Task: estimate the ML model of the study of a defect (r2SCAN, against HSE06's band edges) result for Si-site C (C_Si) in zirconium(IV) silicate (space group I41/a, No. 88) (remark: further charges may be stable).
Answer: defect's formation energy in mid-gap, under the growth that favours it 2.7 eV